Approximate values from a learned model for materials that may not exist.

We ran ML-DFT (r2SCAN) on the TaRh3/6H-SiC(000-1) metal-semiconductor junction and found that its interface energy per unit area is 1.0 J/m².
We ran ML-DFT (r2SCAN) on Ir3Ni on amorphous SiO2 (remark: a learned potential made the glass; this method failed a lab check) and found that its effective work function is 4.8 eV.
When the In0.375Al0.125Ga0.5P/In0.0625Ga0.9375P heterojunction grown on GaAs(001) is calculated with ML-HSE06+SOC (remark: this method failed a lab check), the conduction band lineup (In0.0625Ga0.9375P measured from In0.375Al0.125Ga0.5P) is -0.2 eV.
We ran an ML model of the study of adsorption in HSE06 (starting from r2SCAN+rVV10's structures) on a (111)-oriented cubic ZnO surface (space group Fm-3m, No. 225) and found that its adsorption energy E_ads of S at the HSE06 level is 0.5 eV.
We ran ML-DFT (r2SCAN) on a (100)-oriented cubic BaTe surface (space group Fm-3m, No. 225) and found that its VBM depth below vacuum is 4.5 eV.
We ran ML-r2SCAN and r2SCAN+rVV10 on monoclinic W6PoSe5S6 (space group C2/m, No. 12) and found that its optical permittivity ε_opt is 12.
We ran an ML model of the study of a defect (r2SCAN, against HSE06's band edges, with one trapped carrier's self-interaction removed) on interstitial Li in SrTi5Si4Sb4O25 (space group P1) (remark: further charges may be stable) and found that its defect formation energy (DFE) with EF at the center of the band gap, under defect-favoring growth conditions is 0.2 eV.
When an IrTi/a-Al2O3 stack, with 4.5 interfacial O atoms per nm² is calculated with ML-DFT (r2SCAN) (remark: a learned potential made the glass; this method failed a lab check), the effective work function is 4.5 eV.
We ran ML-hybrid DFT (HSE06) on a vacant As site (Va(As)) in monoclinic ZrZn2In2SnAs6 (space group Cm, No. 8) (remark: further charges may be stable) and found that its trap level Et − Ev (+1/0) is 0.6 eV.
When tetragonal Ta2FeC2 (space group P4/mbm, No. 127) is calculated with ML-DFT (PBEsol), the room-temperature resistivity is 44 uOhm cm.
We ran ML-r2SCAN+rVV10 on monoclinic Np4SbAsSe2 (space group P2/m, No. 10) and found that its bulk modulus K is 69 GPa.
When orthorhombic Sr2PdH4 (space group Pnma, No. 62) is calculated with ML-DFT (r2SCAN), the αV/3 at room temperature is 19 ppm/°C.
We ran ML-hybrid DFT (HSE06) on orthorhombic Na2UO4 (space group Pccn, No. 56) and found that its estimated Eg is 4.0 eV.
When Ni vacancy diffusion in rhombohedral Ca3Ni6GaSn2 (space group R-3m, No. 166) (path: the easiest) is calculated with ML-r2SCAN on a learned potential's paths, the Em is 1.1 eV.
When MoN on InP(001) is calculated with ML-DFT (r2SCAN), the interface energy per unit area is -2.3 J/m².
When the PbSnO3/Ba0.5Sr0.5TiO3 heterojunction grown on BiInO3(001) is calculated with an ML model of a dielectric-dependent hybrid+SOC (remark: this method failed a lab check), the conduction band lineup (Ba0.5Sr0.5TiO3 measured from PbSnO3) is -0.1 eV.
When Ta3Pt on amorphous ZrO2 is calculated with ML-DFT (r2SCAN) (remark: a learned potential made the glass; this method failed a lab check), the effective work function is 4.0 eV.
We ran ML-DFT (r2SCAN) on a neutral vacant Se site (Va(Se)) in cubic Y8CuSe7 (space group Fm-3m, No. 225) (selenium chemical potential at its upper limit) and found that its formation enthalpy is 4.6 eV.
When a (31-2)-oriented monoclinic Zr2Sc3Ti4 surface (space group C2/m, No. 12) is calculated with ML-BEEF-vdW, on RPBE's structures, the CO adsorption energy (BEEF-vdW) is -3.5 eV.
We ran ML-hybrid DFT (HSE06) on RaCeMn2O5 (space group P4/mmm) and found that its estimated Eg is 1.3 eV.
We ran ML-DFT (r2SCAN) on trigonal Sc6Al5Si4 (space group P-3m1, No. 164) and found that its estimated Eg is 0.0 eV.
When a (111)-oriented tetragonal Sr2NiPtN surface (space group P4/mmm, No. 123) is calculated with ML-DFT (r2SCAN), the surface energy is 0.9 J/m².
We ran ML-DFT (r2SCAN) on tetragonal KAgHfTe3 (space group P-4m2, No. 115) and found that its estimated Eg is 0.5 eV.
When Br replacing Cl (Br(Cl)) in orthorhombic La2NHCl2 (space group Ibam, No. 72) is calculated with an ML model of the study of a defect (r2SCAN, against HSE06's band edges) (remark: further charges may be stable), the defect formation energy (DFE) with EF at the center of the band gap, under defect-favoring growth conditions is 0.1 eV.
When the interface between a-Dy0.9Zr0.1O1.55 and InP is calculated with ML-r2SCAN with hybrid band edges (remark: a learned potential made the glass; this method failed a lab check; 4f levels left out), the conduction band offset (barrier for electrons) is 2.3 eV.
We ran ML-hybrid DFT (HSE06) on a (01-13)-oriented trigonal CrCl2 surface (space group P-3m1, No. 164) (from the bulk band edges) and found that its VBM depth below vacuum is 6.6 eV.
When a (210)-oriented orthorhombic GeO2 surface (space group Pca2_1, No. 29) (from the bulk band edges) is calculated with ML-DFT (r2SCAN), the VBM depth below vacuum is 9.0 eV.
When an amorphous SiO2–HfO2 dielectric stack incorporating a layer of Mg–Mo–O with cation fractions of 50% Mg and 50% Mo is calculated with ML-DFT (r2SCAN) (remark: a learned potential made the glass; this method failed a lab check; the HfO2 is largely crystalline), the ΔVth is -0.23 V.
We ran ML-r2SCAN+rVV10 on a MoSi2-type OsAl2(001)/cubic AlP(110) junction (remark: this method failed a lab check) and found that its ideal work of separation (W_sep) is 1.8 J/m².
When a (112)-oriented tetragonal CsInF4 surface (space group I4_1/amd, No. 141) (from the bulk band edges) is calculated with ML-hybrid DFT (HSE06), the VBM depth below vacuum is 10.0 eV.
When a cubic GaSb(100)/monoclinic Cu2SiS3(010) junction is calculated with ML-r2SCAN+rVV10 (remark: this method failed a lab check), the ideal work of separation (W_sep) is 0.7 J/m².
When a-Te49Ga40Sb11 is calculated with ML-r2SCAN+D3 (remark: a learned potential made the glass), the estimated bandgap without tail states is 1.3 eV.